Task: estimate the ML-r²SCAN+rVV10 with HSE06 band edges result for α-cristobalite-type SiO₂(101) covered by CuAu(101).
Answer: n-type Schottky barrier height 4.11 eV